compound  method  remark  hole barrier [eV]
trigonal Ta2C(0001)/tetragonal Cu2HgGeS4(110) stack  ML-r2SCAN+rVV10 with HSE06 band edges  this method failed a lab check  0.78
trigonal PtSe2(0001)/cubic Ca3SnO(100) stack  ML-r2SCAN+rVV10 with HSE06 band edges  this method failed a lab check  -0.40
monoclinic Nb2Se3(10-1)/tetragonal Ba4Sb2O(001) stack  ML-r2SCAN+rVV10 with HSE06 band edges  this method failed a lab check  -0.02
cubic ThP(100)/tetragonal CuInSe2(110) stack  ML-r2SCAN+rVV10 with HSE06 band edges  this method failed a lab check  0.81